# Approximate values from a learned model (not first-principles results)

[ML-r2SCAN with HSE06's shift] SnO₂-SiO₂-ZrO₂-In₂O₃ glass (19.7 mol% SiO₂, 18.6 mol% ZrO₂ and 9.3 mol% In₂O₃, balance SnO₂) (remark: a learned potential made the glass; this method failed a lab check): predicted Tauc gap = 3.28 eV
[ML-r2SCAN with HSE06's shift] ZnO-ZrO₂-SnO₂-TiO₂ glass (28 mol% ZrO₂, 18 mol% SnO₂ and 14 mol% TiO₂, balance ZnO) (remark: a learned potential made the glass; this method failed a lab check): predicted Tauc gap = 3.98 eV
[ML-r2SCAN with HSE06's shift] Te₄₄Si₃₉Ge₁₇ glass (remark: a learned potential made the glass; this method failed a lab check): predicted Tauc gap = 0.82 eV
[ML-r2SCAN with HSE06's shift] amorphous Se27Ge20S27P26 (remark: a learned potential made the glass; this method failed a lab check): predicted Tauc gap = 1.83 eV